Estimated by a model fitted to DFT

We ran surrogate DFT-HSE06 on a pair made of a C substitutional on O and a S substitutional on O in rutile (titanium(IV) oxide) and found that its binding energy for (C_O–S_O)^{0} from C_O^{0} + S_O^{0} (positive = bound) is 0.79 eV. We ran ML-predicted DFT-HSE06 on a pair made of a Ti substitutional on Hf and Mn in an interstitial position in monoclinic hafnium dioxide (remark: shallow levels aren't counted) and found that its E(3+/2+) - E_VBM is 2.15 eV.